| crystal | space group | system | theory | remark | result |
|---|---|---|---|---|---|
| Sc4CN | Pmmn | (210) surface | an ML model of the study of adsorption in HSE06 (starting from r2SCAN's structures) | - | NH3 adsorption energy (HSE06) -1.33 eV |
| hexagonal magnesium zirconium sulfide (Mg4ZrS5) | P63/mmc | - | ML-r²SCAN | without LO-TO splitting | highest-frequency Γ mode without LO–TO splitting 404 cm^-1 |
| Ia-3 Lu2O3(110) on F-43m BAs(110) | - | - | ML-r2SCAN+rVV10 with HSE06 band edges | - | ΔE_v (Lu2O3 relative to BAs) -3.11 eV |
| Ca2SnOsO6 | P21/c | - | ML-HSE | - | estimated electronic band gap 1.55 eV |
| trigonal AlV4Zn2Ga2Ni5 | P3m1 | - | ML-r²SCAN | - | shear modulus μ 71 GPa |
| amorphous Ge21Si15Ga5S46Se13 | - | - | ML-HSE | a learned potential made the glass | estimated bandgap energy with band tails omitted 2.67 eV |
| monoclinic Ag2Au2Sn intermetallic | C2/m | - | ML-r²SCAN | - | plasma frequency 6.73 eV |
| Ba2MgSi2O7 | P-421m | - | ML-r²SCAN | without LO-TO splitting | highest-frequency Γ mode without LO–TO splitting 992 cm^-1 |
| monoclinic CaSeO3 | P21/m | - | ML-r²SCAN | - | high-frequency dielectric constant ε_∞ 3.37 |
| monoclinic Y2Pt2Al intermetallic | C2/c | - | ML-r²SCAN | - | plasma frequency 3.01 eV |
| tetragonal TmGa4Al8 intermetallic | I4/mmm | - | ML-r²SCAN | 4f levels left out | estimated electronic band gap 0.00 eV |
| CdP2 | P43212 | Au on Cd's site | an ML model of the study of a defect (r2SCAN, against HSE06's band edges) | further charges may be stable | E_f(defect) at E_F = (E_V + E_C)/2 for the most favorable chemical potentials 0.61 eV |
| ZnTl2SiP4 | I-42m | P vacancy | ML-r2SCAN with HSE06 band edges | further charges may be stable | acceptor level (0/−1) above E_v 0.72 eV |
| YGe on GaAs(110) | - | - | ML-r²SCAN | - | interface energy per unit area -0.49 J m-2 |
| Zr2WS4(PS4)2 | Pbcn | (100) surface, from the bulk band edges | ML-r²SCAN | - | E_vac − E_VBM 6.20 eV |
| rhombohedral copper iron oxide (CuFeO2) | R-3m | - | ML-r²SCAN | without LO-TO splitting | highest-frequency Γ mode without LO–TO splitting 696 cm^-1 |